A fitted model's guesses for possibly hypothetical materials

ML-DFT (r2SCAN) gives Y<sub>5</sub>HoScMnPt<sub>9</sub> (No. 2) an atomic volume of 20.0 Å³ per atom.

ML-DFT (r2SCAN) predicts that Pd<sub>2</sub>Hf<sub>5</sub>Au (No. 139) has a stiffness coefficient c<sub>66</sub> of 57.3 GPa.

ML-r2SCAN+U gives Lu<sub>2</sub>TaMn<sub>6</sub>V<sub>2</sub>O<sub>17</sub> (No. 5) an energy gain of the FM state over the most stable alternative spin configuration of -12 meV per magnetic atom.

ML-r2SCAN shifted to the HSE06 gap gives Y<sub>3</sub>CuGeSe<sub>7</sub> (No. 173) a refractive index at 589 nm of 3.12.

ML-DFT (r2SCAN) predicts that Sr<sub>4</sub>ZnPt<sub>2</sub> (No. 166) has an ε<sub>2</sub> at 5 eV excluding the intraband (Drude) term of 4.16.

ML-DFT (r2SCAN) predicts that RbNaSrCaIn2F12 (P3m1) has a F<sub>vib</sub>(50 K) of 42.6 meV per atom.

ML-DFT (r2SCAN) predicts that Ni<sub>9</sub>CdInSnN<sub>3</sub> (No. 156) has a cohesive energy of 4.31 eV atom⁻¹.

ML-DFT (r2SCAN) gives Nb<sub>2</sub>IrZn (No. 47) a transverse sound velocity of 2.71 km s⁻¹.